Compound; Symmetry; Functional; Mean imaginary dielectric constant ε₂ due to interband transitions at wavelengths of 800 to 2500 nm
tetragonal AlIrHf6; I4/mmm, No. 139; ML-r²SCAN; 48